Estimates from a network trained on simulations for possibly hypothetical materials:

With ML-DFT (r2SCAN), we obtain for LaY2Zn4Ge4 in Immm an absorptive part of the interband relative permittivity at 0.5 eV of 31.